Machine-learning estimates, not calculations

{"compound": "cubic TiTc (100) on an orthorhombic RuSb₂ (110) substrate", "method": "surrogate r²SCAN+rVV10", "remark": "this method failed a lab check: work of separation", "work of interfacial separation [J/m2]": 3.4}
{"compound": "tetragonal YSi₂ (101) on an orthorhombic Ba₃GeO (010) substrate", "method": "surrogate r²SCAN+rVV10", "remark": "this method failed a lab check: work of separation", "work of interfacial separation [J/m2]": 1.5}
{"compound": "cubic Ir (111) on a rhombohedral CaPtF₆ (011̄2) substrate", "method": "surrogate r²SCAN+rVV10", "remark": "this method failed a lab check: work of separation", "work of interfacial separation [J/m2]": 0.8}
{"compound": "cubic V (110) on a hexagonal Be (0001) substrate", "method": "surrogate r²SCAN+rVV10", "work of interfacial separation [J/m2]": 4.4}